# Machine-learning estimates for real and hypothetical materials (not calculations)

According to ML-r2SCAN meta-GGA, Mo2TlCsAs2O12 in No. 70 (remark: without LO-TO splitting) has a highest optical phonon frequency at Γ of 988 cm⁻¹.
According to ML-r²SCAN+rVV10, SnSe (tin monoselenide) in No. 166 (remark: without LO-TO splitting) has a highest optical phonon frequency at Γ of 175 cm⁻¹.
According to ML-r2SCAN meta-GGA, CdMg2As2 in No. 73 (remark: without LO-TO splitting) has a highest optical phonon frequency at Γ of 287 cm⁻¹.
At the ML-r²SCAN+rVV10 level, Ba3Fe2O6 in I4/mmm (remark: without LO-TO splitting) shows a highest optical phonon frequency at Γ of 583 cm⁻¹.
At the ML-r2SCAN meta-GGA level, Lu2ScGaO6 in P21/c (remark: without LO-TO splitting) shows a highest optical phonon frequency at Γ of 667 cm⁻¹.
According to ML-r2SCAN meta-GGA, ZnTa2Ca2PF13 in No. 129 (remark: without LO-TO splitting) has a highest optical phonon frequency at Γ of 704 cm⁻¹.
At the ML-r2SCAN meta-GGA level, MgIrHfSe4 in Cm (remark: without LO-TO splitting) shows a highest optical phonon frequency at Γ of 283 cm⁻¹.
At the ML-r2SCAN meta-GGA level, GaBa2KO4 in No. 62 (remark: without LO-TO splitting) shows a highest optical phonon frequency at Γ of 661 cm⁻¹.